Machine-learning estimates, not calculations

At the estimated r²SCAN+rVV10 level, hexagonal vanadium diboride (10-12)/orthorhombic palladium diselenide (001) (remark: this method failed a lab check: work of separation) shows an ideal work of separation (W_sep) of 2.26 J/m^2.

At the estimated r²SCAN+rVV10 level, cubic titanium nitride (100)/tetragonal lanthanum copper oxyselenide (100) (remark: this method failed a lab check: work of separation) shows an ideal work of separation (W_sep) of 1.07 J/m^2.

At the estimated r²SCAN+rVV10 level, hexagonal hafnium diboride (10-11)/bcc niobium(111) shows an ideal work of separation (W_sep) of 4.13 J/m^2.

At the estimated r²SCAN+rVV10 level, a film of aluminum(111) on B-terminated ditungsten boride (001) (CuAl2 structure) (remark: this method has passed no lab check, and failed one on pairs that react) shows a separation work of 2.97 J/m^2.

At the estimated r²SCAN+rVV10 level, cubic nickel monoaluminide (111)/cubic indium phosphide (111)B (remark: this method failed a lab check: work of separation) shows an ideal work of separation (W_sep) of 2.69 J/m^2.

According to estimated r²SCAN+rVV10, cubic LuMg(100)/cubic iron(II,III) oxide (100) has an ideal work of separation (W_sep) of 3.43 J/m^2.

According to estimated r²SCAN+rVV10, Pm-3m RuAl(100) on Pmmn Cu3Ge(100) has an ideal work of separation (W_sep) of 3.96 J/m^2.

According to estimated r²SCAN+rVV10, cubic Ba3SnO(111)/cubic gallium phosphide (111)B (remark: this method failed a lab check: work of separation) has an ideal work of separation (W_sep) of 2.16 J/m^2.